Estimates for ideal, clean interfaces

- Im-3m W(100) on P6/mmm TiB2(10-11): ML-estimated r2SCAN+rVV10 separation work 4.91 J/m^2
- AgInS2(110) deposited on CuInSe2(110): ML-estimated r2SCAN+rVV10 separation work 1.08 J/m^2
- Pd(001) deposited on LaPO4(010) (monazite structure): ML-estimated r2SCAN+rVV10 (remark: this method failed a lab check: a work of adhesion's change between two substrates) ideal work of separation (W_sep) 0.78 J/m^2
- Fd-3m NdPt2(110) on C2/m Sr2Ru3O10(10-1): ML-estimated r2SCAN+rVV10 separation work 4.01 J/m^2
- TbHg(111) deposited on Ti3Al(0001): ML-estimated r2SCAN+rVV10 separation work 2.84 J/m^2
- SrTl(100) deposited on NbSi2(10-10): ML-estimated r2SCAN+rVV10 separation work 2.11 J/m^2
- Ac(110) deposited on CaIn2P2(10-10): ML-estimated r2SCAN+rVV10 (remark: this method failed a lab check: work of separation) separation work 1.47 J/m^2
- tetragonal BaTiO3(110) deposited on CuInS2(101): ML-estimated r2SCAN+rVV10 separation work 0.77 J/m^2
- Fm-3m Ir2P(100) on I-4 ZnAl2Se4(100): ML-estimated r2SCAN+rVV10 (remark: this method failed a lab check: work of separation) separation work 1.71 J/m^2
- Pm-3m TiIr3(110) on Fm-3m LiI(100): ML-estimated r2SCAN+rVV10 (remark: this method failed a lab check: work of separation) separation work 1.12 J/m^2
- ScSi(010) deposited on La2BiO2(103): ML-estimated r2SCAN+rVV10 separation work 1.42 J/m^2
- Sr2Nb5O9(001) deposited on HfIr3(100): ML-estimated r2SCAN+rVV10 separation work 2.32 J/m^2
- SnSb2Te4(0001) deposited on monoclinic BiVO4(010): ML-estimated r2SCAN+rVV10 separation work 0.31 J/m^2
- GaSb(111)A deposited on TlAgTe(001): ML-estimated r2SCAN+rVV10 separation work 0.65 J/m^2
- Al3Sc(111) on Ta-ended Ta2AlC(0001) (211 MAX structure): ML-estimated r2SCAN+rVV10 (remark: this method has passed no lab check, and failed one on pairs that react) ideal work of separation (W_sep) 3.94 J/m^2
- IrGe4(10-10) deposited on Bi2O2S(110): ML-estimated r2SCAN+rVV10 (remark: this method failed a lab check: work of separation) separation work 0.84 J/m^2
- P4/nmm PrSF(001) on P-3m1 CaMg2Sb2(0001): ML-estimated r2SCAN+rVV10 separation work 0.71 J/m^2
- Im-3m Nb(110) on R-3m Pt2Te3(0001): ML-estimated r2SCAN+rVV10 separation work 2.02 J/m^2
- AgAuF4(110) deposited on SnTe(110): ML-estimated r2SCAN+rVV10 separation work 0.96 J/m^2
- ThTe(111) deposited on Mg3Sb2(0001): ML-estimated r2SCAN+rVV10 (remark: this method failed a lab check: work of separation) separation work 1.47 J/m^2
- Ti6O(0001) deposited on InOF(100): ML-estimated r2SCAN+rVV10 (remark: this method failed a lab check: work of separation) separation work 4.29 J/m^2
- Ta2N(11-2-1) deposited on As2SO6(001): ML-estimated r2SCAN+rVV10 (remark: this method failed a lab check: work of separation) separation work 1.43 J/m^2
- Nb3Si(110) deposited on MgTiO3(10-14): ML-estimated r2SCAN+rVV10 (remark: this method failed a lab check: work of separation) separation work 2.19 J/m^2
- Pmmn Cu3Al(100) on P-31c Ti6O(0001): ML-estimated r2SCAN+rVV10 separation work 3.97 J/m^2